According to ML-r2SCAN, Fe2Se3S in P21 (temperature: 300) has a Tr(κ$_L$)/3 of the isotopically pure material at 300 K (BTE, r2SCAN functional) of 21.3 W/(m K).
According to ML-r2SCAN, La3CrFeS7 in P-1 (at 300 K) has an isotopically pure lattice thermal conductivity of 1.21 W/(m K).